Surrogate-model predictions

ML-predicted HSE06 predicts that the complex formed by La at the Hf position and Mn at the Hf position in monoclinic HfO$_2$ has an association energy (neutral pair from neutral constituents, positive if bound) of 1.01 eV. ML-predicted HSE06 predicts that interstitial Ni next to interstitial vanadium (V, which isn't a vacancy) in cubic Y2O3 (Ia-3) (remark: shallow levels aren't counted) has a (1-/2-) thermodynamic transition level above the valence band edge of 5.53 eV. ML-predicted HSE06 predicts that the complex formed by B at the Si position and the Cu interstitial in alpha-quartz SiO$_2$ (P3$_2$21) (remark: shallow levels aren't counted) has a (0/2-) thermodynamic transition level above the valence band edge of 6.86 eV. ML-estimated HSE06 predicts that the complex formed by Be at the In position and Na at the In position in cubic InP (F$\bar{4}$3m) has an association energy (Fermi energy at the valence band edge, positive if bound) of 0.63 eV.